Machine-learning estimates, not calculations

| Formula | Method | Remark | Ideal work of separation (W_sep) [J m-2] |
|---|---|---|---|
| antimony trisulfide (100) [Pnma]/K3OI (100) [Pm-3m] | ML-estimated r2SCAN+rVV10 | - | 0.8 |
| Cmce CoGe2(110) on Pnma Sb2Se3(100) | ML-estimated r2SCAN+rVV10 | this method failed a lab check: work of separation | 1 |